Machine-learning estimates, not calculations

formula  functional  remark  separation work [J/m2]
K2PtCl4(201) grown on RbBr(100)  surrogate r2SCAN+rVV10  -  0.2
Pd4Se(100) grown on BaCu2Se2(001)  surrogate r2SCAN+rVV10  this method failed a lab check: work of separation  2.28
Pnnm CrB4(101) on I-42m Ag2ZnSnS4(001)  surrogate r2SCAN+rVV10  this method failed a lab check: work of separation  1.04
cubic CdS(110) grown on NdOCl(001)  surrogate r2SCAN+rVV10  -  0.4